Estimated by a model fitted to DFT

We ran ML-predicted HSE on Li<sub>Ga</sub>-V<sub>Ga</sub> in β-Ga<sub>2</sub>O<sub>3</sub> (space group C2/m) and found that its binding energy (positive if they attract) (Li_Ga(-2) + v_Ga(-1) → Li_Ga–v_Ga(-3)) is -0.24 eV. When Ba<sub>Hf</sub>-Fe<sub>Hf</sub> in baddeleyite-type HfO<sub>2</sub> is calculated with ML-estimated HSE, the binding energy (positive if they attract) (Fermi level at mid-gap) is 0.07 eV. When As<sub>Si</sub>-Li<sub>i</sub> in 4H-SiC is calculated with ML-predicted HSE, the binding energy (positive if they attract) (As_Si(+1) + Li_i(-1) → As_Si–Li_i(0)) is 0.98 eV. When Hf<sub>Ga</sub>-Cu<sub>i</sub> in wurtzite GaN is calculated with ML-estimated HSE, the binding energy (positive if they attract) (Hf_Ga(+1) + Cu_i(+2) → Hf_Ga–Cu_i(+3)) is -0.84 eV.